Estimates, from a fitted model

# ML-estimated static dielectric constant ε_s; ML-estimated thermal conductivity [W/mK]
BaNi(GeO3)2, 10, 2.4
CoPAg6TeO5, 12, 0.64
BeGaSiO4(OH), 7.0, 6.1
Ce2MnCoO6 [No. 14], 20, 2.7
Zn3PtO2(TbO3)2, 15, 2.0
neodymium magnesium titanate (Nd2MgTiO6), 26, 3.1
SmSrBiO4, 31, 1.3
Ca4Ta4PbO15, 62, 1.3